# Predictions of a model fitted to DFT (not first-principles results)

ML-r²SCAN+D3 run on As-Ge-La glass (33 at.% Ge and 16 at.% La, balance As) (remark: a learned potential made the glass) finished: formation energy = -0.59 eV/atom
ML-HSE06 run on Si12O25 (C2/m) finished: estimated electronic band gap = 6.33 eV
ML-HSE06 run on silver aluminum diselenide (AgAlSe2) (P21), (001)-oriented surface, from the bulk band edges finished: ionization potential = 6.37 eV
ML-HSE06 run on Ge3N4 (P63/m), C on N's site (remark: further charges may be stable) finished: acceptor ionization energy (1-/0) = 2.00 eV
ML-r²SCAN+rVV10 run on InCaP (Pnma) (remark: without LO-TO splitting) finished: highest Γ-point phonon frequency = 309 1/cm
ML-r2SCAN run on CrRu4Mg3 (P-6m2) finished: G-modulus = 61 GPa
ML-PBEsol run on Cr3Be10Si7C (P63/mmc) finished: ρ(300 K) = 44.4 μΩ·cm
ML-HSE06 with spin–orbit coupling run on GaAs0.9375P0.0625/GaAs0.8125P0.1875 on Al0.0625Ga0.9375As(001) (remark: this method failed a lab check) finished: valence band offset ΔEv (positive if lower in GaAs0.8125P0.1875) = 0.04 eV
ML-r²SCAN+rVV10 run on Tl5AsS4Cl2 (Amm2) finished: CBM effective mass = 0.65 mₑ
ML-DD-RSH-CAM run on SnTiO4 (Pmma), O-site vacancy (remark: further charges may be stable) finished: (0/1+) level relative to the valence band maximum = 3.85 eV
ML-HSE06 run on Ti4ThHgAg2O12 (Immm), Ag-on-Ti antisite defect (remark: further charges may be stable) finished: acceptor ionization energy (1-/0) = 0.46 eV
ML-r2SCAN run on MoW4O12 (I4/mmm), (103)-oriented surface finished: γ_surf = 1.04 J m⁻²
ML-r²SCAN with HSE06 band edges run on AGS (AgGaS2) (Pna21), Ga-on-S antisite defect (remark: further charges may be stable) finished: acceptor ionization energy (1-/0) = 1.83 eV
ML-r²SCAN, quasi-harmonic to first order run on PtNi4O6 (R-3c) finished: direction-averaged linear expansion coefficient αL(300 K) computed with the r2SCAN functional = 8.8 ppm/K
ML-PBEsol run on Sn2Mg5Ca (Immm), (001)-oriented surface finished: γ_surf = 0.65 J m⁻²
ML-r²SCAN+rVV10 run on F-43m GaAs(110) on F-43m NdPdBi(110) (remark: this method failed a lab check) finished: W_sep = 1.07 J m⁻²
ML-r²SCANh run on AgYO2 (R-3m) (remark: without LO-TO splitting) finished: highest Γ-point phonon frequency = 618 1/cm
ML-HSE06 run on TiPbO4 (P21212) finished: estimated electronic band gap = 2.68 eV
ML-r²SCAN+rVV10 run on amorphous B50Si33Sn17 oxynitride with 50% N (remark: a learned potential made the glass) finished: formation energy = -1.62 eV/atom
ML-HSE06 with spin–orbit coupling run on interface of Si0.65625Ge0.21875Sn0.125 with Si0.46875Ge0.46875Sn0.0625 on a (001) Si substrate (remark: this method failed a lab check) finished: conduction band offset ΔEc (positive if lower in Si0.65625Ge0.21875Sn0.125) = 0.10 eV
ML-r²SCAN+rVV10 run on Pt (110)/Y3Si (110) (Pm-3n) stack (remark: this method failed a lab check) finished: W_sep = 5.76 J m⁻²
ML-r2SCAN run on AlON glass (47.6 at.% Al, 14.1 at.% O and 38.2 at.% N) (remark: a learned potential made the glass) finished: static dielectric constant = 9.9
ML-HSE06 run on La16CoGe16Si15 (R3) finished: estimated electronic band gap = 0.00 eV
ML-r²SCANh run on ZnHgBe2Si3As6S (P1) finished: ion-clamped dielectric constant = 9.6
ML-r²SCAN+rVV10 run on Al (100)/WSSe monolayer (Se side down) finished: unrelaxed work of adhesion = 0.37 J m⁻²
an ML model of a dielectric-dependent hybrid with spin–orbit coupling run on interface of YInO3 with PbHfO3 on a (001) Sr0.5Pb0.5Zr0.5Sn0.5O3 substrate (remark: this method failed a lab check) finished: conduction band offset ΔEc (positive if lower in YInO3) = -0.67 eV
ML-r²SCAN+rVV10 run on Pt (111)/TiO2 (110) (rutile type) stack (remark: this method failed a lab check) finished: W_sep = 0.93 J m⁻²
ML-r²SCAN with hybrid band edges run on a-La0.8Ba0.2O1.4/4H-SiC interface (remark: a learned potential made the glass; this method failed a lab check) finished: conduction band offset (CBO, La0.8Ba0.2O1.4 relative to 4H-SiC) = -0.12 eV
ML-r2SCAN run on Na3P (P63/mmc), (21-30) surface, from the bulk band edges finished: ionization potential = 2.67 eV
ML-r²SCAN+rVV10 run on amorphous Hf65Zr23Lu12 oxide (remark: a learned potential made the glass) finished: formation energy = -3.73 eV/atom
ML-r2SCAN run on BeSr2Li2Cs2Si2N6 (Cm) finished: G-modulus = 33.9 GPa
ML-r²SCAN+rVV10 with HSE06 band edges run on Pnma Sb2Se3(100) on R-3c AlF3(10-14), fit 2 finished: valence band offset ΔEv (positive if lower in AlF3) = 6.34 eV